Surrogate-model predictions (not first-principles results):

ML-r2SCAN+U predicts that Fe2CuVO4 in I-42m, tetragonal has a shear modulus of 28.3 GPa.